Crystal, Space group, Case, Theory, Remark, Result
As₃KMg₃Na₂O₁₂, Pnma, -, ML-hybrid DFT (HSE06), -, electronic permittivity 2.6
Na3InCr2S6, C2/m, -, ML-r²SCAN+rVV10, without LO-TO splitting, top optical phonon 337 cm-1
yttrium dodecaboride (100)/potassium azide (101) junction, -, -, ML-r²SCAN+rVV10, this method failed a lab check, work of separation 0.9 J/m²
(SiO₂)₀.₅₇₁(La₂O₃)₀.₁₇₁(Al₂O₃)₀.₁₅(Sc₂O₃)₀.₁₀₇ glass, -, -, ML-DFT (r2SCAN), a learned potential made the glass, formation energy -3.3 eV/atom
Ca2Nb3VO12, Pna21, -, ML-DFT (r2SCAN), -, bulk modulus 116 GPa
(Y₂O₃)₀.₄₁(SiO₂)₀.₅₆₁(B₂O₃)₀.₀₂₉ glass, -, -, ML-DFT (r2SCAN), a learned potential made the glass, static dielectric constant 12
Lu3Si5 on AlGaAs2(001), -, -, ML-DFT (r2SCAN), -, interface energy 0.1 J/m²
Hf₄Pd₇Pt₁₆W₂, P4/mbm, -, ML-r²SCAN+rVV10, -, bulk modulus 249 GPa
Nb4Pd2N, Im-3m, -, ML-DFT (r2SCAN), without LO-TO splitting, top optical phonon 562 cm-1
Al₅FeTi, P4/mmm, "paired Fe-on-Al and Al-on-Fe antisites, charge: 0", ML-DFT (r2SCAN), -, energy to exchange two nearby atoms 1.2 eV
BaHfS₆Tm₂, Pnma, "paired Hf-on-Ba and Ba-on-Hf antisites, charge: 0", ML-DFT (r2SCAN), -, energy to exchange two nearby atoms 3.0 eV
AsPSr₂Te, Cccm, -, ML-r²SCAN and r²SCAN+rVV10, -, static permittivity 13